Surrogate-model predictions

Calculations on a Pd (111)/Ti2N (101) stack with ML-predicted r²SCAN+rVV10 (remark: this method has passed no lab check, and failed one on pairs that react) yield a work of separation of 4.1 J/m².
With ML-predicted r²SCAN+rVV10, we obtain for I-4 Zr3Te(100) on Fm-3m Pt(110) a work of separation of 5.4 J/m².
With ML-predicted r²SCAN+rVV10, we obtain for orthorhombic SiB3 (100)/cubic InAs (110) a work of separation of 2.19 J/m².
Calculations on Cmcm SrSn(010) on P63/mcm Nb5N6(10-12) with ML-predicted r²SCAN+rVV10 yield a work of separation of 1.26 J/m².
Calculations on orthorhombic CaAg (001)/cubic MgAu (111) with ML-predicted r²SCAN+rVV10 yield a work of separation of 1.83 J/m².
With ML-predicted r²SCAN+rVV10, we obtain for Sr(001) on YTaO4(010) (M′-fergusonite structure) (remark: this method failed a lab check: a work of adhesion's change between two substrates) a work of separation of 0.87 J/m².
Calculations on tetragonal MnF2 (100)/cubic LaP (100) with ML-predicted r²SCAN+rVV10 yield a work of separation of 0.75 J/m².
With ML-predicted r²SCAN+rVV10, we obtain for orthorhombic BaPd (010)/hexagonal Ti (0001) a work of separation of 2.05 J/m².
Calculations on orthorhombic Rh2S3 (001)/cubic CsAu (110) with ML-predicted r²SCAN+rVV10 yield a work of separation of 0.98 J/m².
With ML-predicted r²SCAN+rVV10, we obtain for hexagonal AlTi4N3 (0001)/hexagonal TiB2 (0001) a work of separation of 8.31 J/m².
With ML-predicted r²SCAN+rVV10, we obtain for rhombohedral NdAlO3 (0001)/rhombohedral LaAlO3 (0001) a work of separation of 3.16 J/m².
Calculations on cubic ScS (100)/trigonal CaMg2N2 (0001) with ML-predicted r²SCAN+rVV10 (remark: this method failed a lab check: work of separation) yield a work of separation of 0.69 J/m².